Machine-learning estimates, not calculations

With ML-predicted hybrid DFT (HSE06), we obtain for a pair made of antisite C on the Si sublattice and a Ge dopant on a C site in 4H-CSi (space group P63mc) a binding energy (positive if they attract) (C_Si(0) + Ge_C(+1) → C_Si–Ge_C(+1)) of 1.81 eV.
Calculations on a pair made of a Sn dopant on a Ga site and O at an interstitial site in AsGa with ML-predicted hybrid DFT (HSE06) yield a binding energy (positive if they attract) (between neutral defects) of 0 eV.
Calculations on a pair made of a Sc dopant on a Zr site and Fe at an interstitial site in m-O2Zr with ML-estimated hybrid DFT (HSE06) yield a binding energy (positive if they attract) (between neutral defects) of 3.58 eV.
With ML-estimated hybrid DFT (HSE06), we obtain for interstitial C next to interstitial Mn in C (space group Fd-3m) a binding energy (positive if they attract) (Fermi level at the conduction band's bottom) of 5.38 eV.
Calculations on Te on Sb's site next to interstitial Na in zinc-blende GaSb (space group F-43m) with surrogate hybrid DFT (HSE06) yield a binding energy (positive if they attract) (Fermi level at the conduction band's bottom) of 0.05 eV.
Calculations on a pair made of Co at an interstitial site and Li at an interstitial site in Si with ML-hybrid DFT (HSE06) yield a binding energy (positive if they attract) (between neutral defects) of 0.27 eV.
Calculations on a pair made of a Nb dopant on an Al site and a Zn dopant on an Al site in alpha-Al2O3 (space group R-3c) with ML-predicted hybrid DFT (HSE06) yield a binding energy (positive if they attract) (Nb_Al(0) + Zn_Al(-1) → Nb_Al–Zn_Al(-1)) of 0.12 eV.
Calculations on a pair made of a Li dopant on a Hf site and a Si dopant on a Hf site in monoclinic HfO2 (space group P21/c) with estimated hybrid DFT (HSE06) yield a binding energy (positive if they attract) (Li_Hf(0) + Si_Hf(0) → Li_Hf–Si_Hf(0)) of 1.25 eV.
With ML-estimated hybrid DFT (HSE06), we obtain for Ti on In's site next to interstitial In in bixbyite In2O3 (space group Ia-3) a binding energy (positive if they attract) (Ti_In(+1) + In_i(+1) → Ti_In–In_i(+2)) of 0.18 eV.
With ML-predicted hybrid DFT (HSE06), we obtain for a pair made of a F dopant on an O site and a Mn dopant on a Zn site in OZn a binding energy (positive if they attract) (F_O(+1) + Mn_Zn(+1) → F_O–Mn_Zn(+2)) of -0.53 eV.
Calculations on C on Si's site next to Fe on Si's site in α-quartz SiO2 (space group P3221) with surrogate hybrid DFT (HSE06) yield a binding energy (positive if they attract) (C_Si(0) + Fe_Si(-1) → C_Si–Fe_Si(-1)) of 0.51 eV.
With ML-predicted hybrid DFT (HSE06), we obtain for a pair made of a Si dopant on a S site and N at an interstitial site in 2H-S2W a binding energy (positive if they attract) (Fermi level at mid-gap) of 1.55 eV.